Estimated by a model fitted to DFT

ML-r²SCAN+rVV10 predicts that a film of Dy(10-10) (P6_3/mmc) on BeSe(100) (F-43m) (remark: this method failed a lab check: work of separation) has a work of separation (WoS) of 2.01 J m-2.
ML-r²SCAN+rVV10 gives a film of GaP(111)B (F-43m) on Xe(111) (Fm-3m) a work of separation (WoS) of 0.18 J m-2.
ML-r²SCAN+rVV10 gives a film of V(100) (Im-3m) on SrNb4O6(001) (P4/mmm) a work of separation (WoS) of 3.46 J m-2.
ML-r²SCAN+rVV10 predicts that a film of La2O2S(0001) (P-3m1) on La2GeI2(0001) (R-3m) has a work of separation (WoS) of 0.24 J m-2.
ML-r²SCAN+rVV10 predicts that R-3c AlF3(01-12) on F-43m BeS(100) has a work of separation (WoS) of 1.51 J m-2.
ML-r²SCAN+rVV10 predicts that a film of CoSi(110) (P2_13) on Au(110) (Fm-3m) has a work of separation (WoS) of 2.55 J m-2.
ML-r²SCAN+rVV10 predicts that Al(111) on PdSi(111) (MnP structure) (remark: this method has passed no lab check, and failed one on pairs that react) has an interfacial cleavage energy of 2.29 J m-2.
ML-r²SCAN+rVV10 gives a film of Ti2O(0001) (P-3m1) on ThCu2P2(0001) (P-3m1) (remark: this method failed a lab check: work of separation) a work of separation (WoS) of 3.34 J m-2.
ML-r²SCAN+rVV10 predicts that P213 RhSi(111) on P63/mmc Be(0001) has a work of separation (WoS) of 3.74 J m-2.
ML-r²SCAN+rVV10 gives a film of Co2AlSi2(11-20) (P-3m1) on TbN(100) (Fm-3m) (remark: this method failed a lab check: work of separation) a work of separation (WoS) of 1.72 J m-2.
ML-r²SCAN+rVV10 predicts that a film of Zr3Al3C5(0001) (P6_3/mmc) on DyH2(111) (Fm-3m) has a work of separation (WoS) of 1.76 J m-2.
ML-r²SCAN+rVV10 predicts that a film of Au(111) (Fm-3m) on ScGe(001) (Cmcm) has a work of separation (WoS) of 2.31 J m-2.